Calculated results with some random noise added

{"compound": "rutile TiO2", "space_group": "P42/mnm", "system": "interstitial magnesium diffusion, charge state +2", "method": "approximate r2SCAN", "migration energy barrier along the [0 0 1] direction [eV]": 0.07}
{"compound": "hexagonal BN", "space_group": "P63/mmc", "system": "interstitial arsenic diffusion, charge state -1", "method": "approximate r2SCAN", "energy barrier for migration within the (0 0 1) plane [eV]": 0.16}